ML-r²SCAN with HSE06's shift gives non-crystalline SiAlYO$_x$N$_y$ (Si:Al:Y = 50:32:18, O:N = 65:35) (remark: a learned potential made the glass; this method failed a lab check) an estimated Tauc gap of 4.9 eV.
ML-r²SCAN with HSE06's shift predicts that non-crystalline AlGeO$_x$N$_y$ (Al:Ge = 75:25, O:N = 61:39) (remark: a learned potential made the glass; this method failed a lab check) has an estimated Tauc gap of 4.0 eV.
ML-r²SCAN with HSE06's shift gives non-crystalline As$_{16}$Ge$_4$Se$_{39}$Te$_{41}$ (remark: a learned potential made the glass; this method failed a lab check) an estimated Tauc gap of 0.9 eV.
ML-r²SCAN with HSE06's shift gives amorphous Sr58La42 oxide (remark: a learned potential made the glass; this method failed a lab check) an estimated Tauc gap of 4.2 eV.
ML-r²SCAN with HSE06's shift predicts that non-crystalline As$_5$Se$_{58}$Si$_{37}$ (remark: a learned potential made the glass; this method failed a lab check) has an estimated Tauc gap of 2.4 eV.
ML-r²SCAN with HSE06's shift predicts that non-crystalline Ag$_8$Ge$_{20}$Sb$_{23}$Se$_{49}$ (remark: a learned potential made the glass; this method failed a lab check) has an estimated Tauc gap of 0.8 eV.
ML-r²SCAN with HSE06's shift gives non-crystalline P$_{0.55}$W$_{0.25}$Ge$_{0.2}$O$_{2.525}$ (remark: a learned potential made the glass; this method failed a lab check) an estimated Tauc gap of 4.3 eV.
ML-r²SCAN with HSE06's shift gives non-crystalline Zn$_{0.39}$Sr$_{0.34}$La$_{0.27}$O$_{1.135}$ (remark: a learned potential made the glass; this method failed a lab check) an estimated Tauc gap of 3.7 eV.
ML-r²SCAN with HSE06's shift gives amorphous Sn46Si30Ga24 oxide (remark: a learned potential made the glass; this method failed a lab check) an estimated Tauc gap of 3.1 eV.
ML-r²SCAN with HSE06's shift gives non-crystalline Ba$_{0.83}$W$_{0.12}$K$_{0.05}$O$_{1.215}$ (remark: a learned potential made the glass; this method failed a lab check) an estimated Tauc gap of 3.8 eV.
ML-r²SCAN with HSE06's shift predicts that non-crystalline Si$_{0.59}$Bi$_{0.32}$Ga$_{0.09}$O$_{1.795}$ (remark: a learned potential made the glass; this method failed a lab check) has an estimated Tauc gap of 4.4 eV.
ML-r²SCAN with HSE06's shift gives a-As$_{10}$Ca$_{74}$Ge$_2$Sb$_{14}$ (remark: a learned potential made the glass; this method failed a lab check) an estimated Tauc gap of 2.1 eV.